* GePt₂ (space group P6₃/mmc, no. 194): ML-DFT-r2SCAN plasma frequency ωp 5.74 eV
* Fe₇Si₆Ta₄ (space group Im3̄m, no. 229): ML-DFT-r2SCAN plasma frequency ωp 1.49 eV
* In₃Ru (space group Cm, no. 8): ML-DFT-r2SCAN plasma frequency ωp 1.87 eV
* As₃Gd₂Mn₅ (space group Ibam, no. 72): ML-r2SCAN+rVV10 plasma frequency ωp 1.47 eV
* Ti4OS3 (space group Pmmm): ML-DFT-r2SCAN plasma frequency ωp 3.22 eV
* InLiN₂Sc₄ (space group P6̄m2, no. 187): ML-DFT-r2SCAN plasma frequency ωp 3.15 eV
* Ba2Cu3Sn6 (space group P-62m): ML-DFT-r2SCAN plasma frequency ωp 3.23 eV
* BNb₂P (space group P6₃/mmc, no. 194): ML-DFT-r2SCAN plasma frequency ωp 3.41 eV
* MoP₂ (molybdenum diphosphide) (space group P4̄3m, no. 215): ML-DFT-r2SCAN plasma frequency ωp 2.42 eV
* Fe₃GeO (space group Cmcm, no. 63): ML-DFT-r2SCAN plasma frequency ωp 2.87 eV
* SrNi5Si3 (space group Cmcm): ML-DFT-r2SCAN plasma frequency ωp 2.98 eV
* Fe₂B (diiron boride) (space group Fddd, no. 70): ML-DFT-r2SCAN plasma frequency ωp 3.83 eV
* As₃Ru₂ (space group C2/m, no. 12): ML-DFT-r2SCAN plasma frequency ωp 2.67 eV
* ReSi₄W₇ (space group P4mm, no. 99): ML-DFT-r2SCAN plasma frequency ωp 3.65 eV
* AlIr₄NiSc₂ (space group P4/mmm, no. 123): ML-DFT-r2SCAN plasma frequency ωp 3.41 eV
* Au2In (space group I4/mmm): ML-DFT-r2SCAN plasma frequency ωp 8.23 eV